Estimates from a network trained on simulations for real and hypothetical materials (not first-principles results)

ML-HSE06 hybrid DFT predicts that the manganese scandium fluoride MnScF$_{6}$ (C2/c, monoclinic) has an estimated VBM–CBM gap of 3.51 eV. ML-HSE06 hybrid DFT predicts that CuHgTa2S4 (P3m1) has an estimated VBM–CBM gap of 0.00 eV.